Machine-learning estimates, not calculations

compound	method	remark	work of interfacial separation [J/m^2]
ThTe(110) [Pm-3m] on an AlP(110) [F-43m] substrate	estimated r2SCAN+rVV10	this method failed a lab check: work of separation	1.46
Rh2P(110) [Fm-3m] on a La2O3(110) [Ia-3] substrate	estimated r2SCAN+rVV10	this method failed a lab check: work of separation	1.54
P63/mmc LaSeF(10-10) on R-3c Al2O3(0001)	estimated r2SCAN+rVV10	-	1.06
R-3m Pt2Te3(0001) on Fd-3m YNi2(110)	estimated r2SCAN+rVV10	-	2